Surrogate-model predictions

[estimated r2SCAN+rVV10] cubic GaP(100) on orthorhombic TiP2S6(100): work of interfacial separation = 0.31 J m⁻²
[estimated r2SCAN+rVV10] body-centered cubic Nb(110) on orthorhombic ScGe2(010): work of interfacial separation = 4.37 J m⁻²
[estimated r2SCAN+rVV10] face-centered cubic Al(110) on face-centered cubic Pt(110): work of interfacial separation = 6.45 J m⁻²
[estimated r2SCAN+rVV10] cubic Ge(100) on trigonal CaMg2Sb2(0001): work of interfacial separation = 0.96 J m⁻²